* K2RhF5 (space group Cmcm): ML-r2SCAN meta-GGA r2SCAN gap without SOC 1.52 eV